ML-r2SCAN+rVV10 gives the NbIrTe4 homobilayer (remark: this method failed a lab check) a work of separation of 0.36 J/m².